Rough figures, taken from calculations and perturbed at random.

Note that the approximate DFT-r2SCAN binding energy (positive if they attract) (Be_C(-1) + H_i(0) → Be_C–H_i(-1)) for a Be–H defect pair (Be_{C}–H_{i}) in diamond (carbon) is about 4.0 eV.
System: a C–Mg defect pair (CSi–MgSi) in quartz (silica) (P3_221) (remark: C_Si–Mg_Si can rearrange into a lower defect); functional: approximate DFT-HSE06; binding energy (positive if they attract) (C_Si(0) + Mg_Si(-2) → C_Si–Mg_Si(-2)): 0.61 eV.
Turning to a W–vacancy defect pair (WIn–VIn) in bixbyite indium(III) oxide, the approximate DFT-HSE06 binding energy (positive if they attract) (Fermi level at the conduction band's bottom) amounts to about 3.39 eV.
Approximate DFT-r2SCAN puts the binding energy (positive if they attract) (Ga_Zn(+1) + v_Zn(-1) → Ga_Zn–v_Zn(0)) for Ga on Zn's site next to a vacancy of Zn in wurtzite ZnO (P63mc) at about 0.62 eV.
[approximate DFT-HSE06] The binding energy (positive if they attract) (Fermi level at mid-gap) for a S–Si defect pair (SN–SiGa) in alpha-gallium nitride is -0.84 eV.
Density functional theory with approximate DFT-HSE06 puts the binding energy (positive if they attract) (Al_Hf(-1) + N_O(+2) → Al_Hf–N_O(+1)) for an Al–N defect pair (AlHf–NO) in HfZrO4 (HZO) (Pc, an ordered alloy) at about 1.20 eV.
For a system consisting of a Ge–vacancy defect pair (GeSi–VSi) in 4H-silicon carbide (remark: Ge_Si–v_Si can rearrange into a lower defect; v_Si(-4) may not be converged; v_Si can rearrange into a lower defect), the approximate DFT-HSE06 binding energy (positive if they attract) (Fermi level at the conduction band's bottom) is -0.2 eV.
Evaluating the binding energy (positive if they attract) (Al_Ge(-1) + Al_Ge(0) → Al_Ge–Al_Ge(-1)) for an Al–Al defect pair (AlGe–AlGe) in rutile germania (P4_2/mnm) with approximate PBE0 gives 0.5 eV.
Evaluating the binding energy (positive if they attract) (Fermi level at mid-gap) for a Mg–H defect pair (Mg_{Zr}–H_{i}) in monoclinic zirconium dioxide (P2_1/c) with approximate DFT-HSE06 gives about 0.67 eV.
With approximate DFT-HSE06, the binding energy (positive if they attract) (Mg_Ga(-1) + P_N(0) → Mg_Ga–P_N(-1)) for a Mg–P defect pair (MgGa–PN) in wurtzite gallium nitride (remark: Mg_Ga–P_N can rearrange into a lower defect) is about -0.5 eV.
Using approximate DFT-HSE06, we find that the binding energy (positive if they attract) (As_Si(0) + v_O(0) → As_Si–v_O(0)) for As on Si's site next to a vacancy of O in alpha-quartz SiO2 (P3221) is about 2.22 eV.
Applied to a C–P defect pair (CN–PN) in α-gallium nitride (remark: the host may rearrange around C_N(+3)), approximate DFT-HSE06 gives the binding energy (positive if they attract) (C_N(+3) + P_N(0) → C_N–P_N(+3)) as 1.7 eV.
Approximate PBE0 predicts the binding energy (positive if they attract) (Hf_Al(+1) + v_Al(0) → Hf_Al–v_Al(+1)) for a Hf–vacancy defect pair (HfAl–VAl) in rhombohedral LAO (R-3c) (remark: the host may rearrange around Hf_Al–v_Al(+1)) to be about -0.32 eV.
The entry for Cl on O's site next to a vacancy of O in Cu2O (Pn-3m) records the approximate DFT-HSE06 binding energy (positive if they attract) (Fermi level at mid-gap) as about 0.5 eV.
